Estimates for ideal, clean interfaces

crystal & theory & remark & work of separation [J/m²] \\
\hline
cubic rhodium silicide (111) deposited on rhombohedral Sb2Te2Se(0001) & ML-r2SCAN+rVV10 & this method failed a lab check: work of separation & 1.2 \\
Immm V3B4(001) on P63/mmc Ti(10-11) & ML-r2SCAN+rVV10 & - & 5.35 \\
zinc-blende aluminum antimonide (100) deposited on cubic cobalt(II) oxide (100) & ML-r2SCAN+rVV10 & - & 1.33 \\
hexagonal neodymium(0001) deposited on rutile iridium oxide (110) & ML-r2SCAN+rVV10 & - & 5.2 \\
I-42d ZnSiAs2(110) on R-3m RbDyS2(10-11) & ML-r2SCAN+rVV10 & - & 0.52 \\
rhombohedral magnesium titanate (01-12) deposited on α-Cr2O3(01-12) & ML-r2SCAN+rVV10 & - & 3.34 \\
hexagonal dihafnium sulfide (10-10) deposited on tetragonal bismuth oxyselenide (101) & ML-r2SCAN+rVV10 & this method failed a lab check: work of separation & 1.66 \\
orthorhombic LaRh(001) deposited on tetragonal copper dialuminide (101) & ML-r2SCAN+rVV10 & - & 2.7 \\
P4/nmm LaOCl(001) on C2/c SrAl4O7(110) & ML-r2SCAN+rVV10 & - & 0.44 \\
α-MoGe2(101) deposited on tetragonal niobium arsenide (001) & ML-r2SCAN+rVV10 & - & 4.27 \\
fcc lead(111) deposited on tetragonal Ba2ZnN2(101) & ML-r2SCAN+rVV10 & this method failed a lab check: work of separation & 0.8 \\
CsCl-type YbIn(110) deposited on D03 LaMg3(111) & ML-r2SCAN+rVV10 & - & 1.81 \\